ML estimates for materials that may not exist (not calculations):

We ran ML-r²SCAN on orthorhombic TiEu2B2O8 (space group Pbcn) and found that its bulk modulus B is 155 GPa.